Properties predicted by machine learning for real and hypothetical materials (not first-principles results)

Calculations on a Cmc2$_{1}$ Cs$_{2}$S$_{3}$ (010)/C2/c Ta$_{2}$O$_{5}$ (100) stack with ML-r2SCAN+rVV10 (remark: this method failed a lab check) yield an ideal work of separation (W$_{sep}$) of 0.55 J/m^2.

With ML-r2SCAN+rVV10, we obtain for an Ima2 Ba$_{2}$In$_{2}$O$_{5}$ (100)/Fm-3m TmN (100) stack (remark: this method failed a lab check) an ideal work of separation (W$_{sep}$) of 1.83 J/m^2.

Calculations on a Pnma GeS (001)/Fm-3m Al (100) stack with ML-r2SCAN+rVV10 (remark: this method failed a lab check) yield an ideal work of separation (W$_{sep}$) of 0.75 J/m^2.

With ML-r2SCAN+rVV10, we obtain for a P3$_{1}$21 BaZnO$_{2}$ (01-12)/F-43m LiAlSi (110) stack (remark: this method failed a lab check) an ideal work of separation (W$_{sep}$) of 1.86 J/m^2.

With ML-r2SCAN+rVV10, we obtain for a Pmn2$_{1}$ Cu$_{2}$MgSiSe$_{4}$ (010)/I-42d CuInSe$_{2}$ (101) stack, fit 2 (remark: this method failed a lab check) an ideal work of separation (W$_{sep}$) of 0.36 J/m^2.

Calculations on F-43m CdTe(110) on Cmc21 Bi2GeO5(110) with ML-r2SCAN+rVV10 (remark: this method failed a lab check) yield an ideal work of separation (W$_{sep}$) of 0.45 J/m^2.

With ML-r2SCAN+rVV10, we obtain for Pna21 MgGeN2(010) on F-43m ZnS(110) (remark: this method failed a lab check) an ideal work of separation (W$_{sep}$) of 0.97 J/m^2.

Calculations on an I4/mcm CsN$_{3}$ (110)/Cmcm Ta$_{3}$N$_{5}$ (001) stack with ML-r2SCAN+rVV10 (remark: this method failed a lab check) yield an ideal work of separation (W$_{sep}$) of 0.80 J/m^2.

Calculations on a Cm AlGa$_{3}$N$_{4}$ (010) [wurtzite (11-20)]/P3$_{1}$21 BaCdO$_{2}$ (0001) stack with ML-r2SCAN+rVV10 (remark: this method failed a lab check) yield an ideal work of separation (W$_{sep}$) of 1.83 J/m^2.

With ML-r2SCAN+rVV10, we obtain for a P2$_{1}$2$_{1}$2 Pd$_{7}$Se$_{4}$ (110)/Pnma MoGe$_{2}$ (001) stack (remark: this method failed a lab check) an ideal work of separation (W$_{sep}$) of 2.99 J/m^2.

Calculations on a Fm-3m Au (110)/Fm-3m CaSe (100) stack with ML-r2SCAN+rVV10 (remark: this method failed a lab check) yield an ideal work of separation (W$_{sep}$) of 1.05 J/m^2.

Calculations on F-43m ZnS(110) on P6/mmm ThIr5(0001) with ML-r2SCAN+rVV10 (remark: this method failed a lab check) yield an ideal work of separation (W$_{sep}$) of 2.28 J/m^2.

Calculations on a Cmc2$_{1}$ BaZnF$_{4}$ (010)/Fd-3m Ge (110) stack, fit 2 with ML-r2SCAN+rVV10 (remark: this method failed a lab check) yield an ideal work of separation (W$_{sep}$) of 0.44 J/m^2.

Calculations on a P-3m1 Ag$_{2}$F (01-11)/Pm-3m YMg (110) stack with ML-r2SCAN+rVV10 (remark: this method failed a lab check) yield an ideal work of separation (W$_{sep}$) of 3.26 J/m^2.

Calculations on an I4/mcm Zr$_{2}$Si (101)/Pm-3m BaNbO$_{3}$ (100) stack with ML-r2SCAN+rVV10 (remark: this method failed a lab check) yield an ideal work of separation (W$_{sep}$) of 2.46 J/m^2.

With ML-r2SCAN+rVV10, we obtain for a F-43m GaAs (110)/Cmcm Ta$_{3}$N$_{5}$ (110) stack (remark: this method failed a lab check) an ideal work of separation (W$_{sep}$) of 0.83 J/m^2.

Calculations on a Fm-3m HfO$_{2}$ (111)/I4$_{1}$/a CaMoO$_{4}$ (101) stack with ML-r2SCAN+rVV10 (remark: this method failed a lab check) yield an ideal work of separation (W$_{sep}$) of 0.88 J/m^2.

With ML-r2SCAN+rVV10, we obtain for a Pa-3 RuS$_{2}$ (100)/Cmcm La$_{3}$TaO$_{7}$ (001) stack (remark: this method failed a lab check) an ideal work of separation (W$_{sep}$) of 0.98 J/m^2.

With ML-r2SCAN+rVV10, we obtain for an I4$_{1}$md TaP (001)/Pm-3m HoRh (110) stack (remark: this method failed a lab check) an ideal work of separation (W$_{sep}$) of 3.85 J/m^2.

Calculations on a Pm-3m MgPd (110)/P-6m2 MoP (10-10) stack, fit 2 with ML-r2SCAN+rVV10 (remark: this method failed a lab check) yield an ideal work of separation (W$_{sep}$) of 2.51 J/m^2.

Calculations on Imma Zn2SnO4(100) [spinel (110)] on Ia-3 In2O3(110) with ML-r2SCAN+rVV10 (remark: this method failed a lab check) yield an ideal work of separation (W$_{sep}$) of 2.06 J/m^2.

With ML-r2SCAN+rVV10, we obtain for a R-3 ZnPtF$_{6}$ (01-12)/P4/nmm CaHI (001) stack (remark: this method failed a lab check) an ideal work of separation (W$_{sep}$) of 0.17 J/m^2.

With ML-r2SCAN+rVV10, we obtain for Pm-3m YMg(100) on I4/mmm Ca4P2O(110) (remark: this method failed a lab check) an ideal work of separation (W$_{sep}$) of 1.06 J/m^2.

Calculations on a R-3m Pt$_{2}$Te$_{3}$ (0001)/I-42m Cu$_{2}$CdGeTe$_{4}$ (103) stack, fit 2 with ML-r2SCAN+rVV10 (remark: this method failed a lab check) yield an ideal work of separation (W$_{sep}$) of 0.35 J/m^2.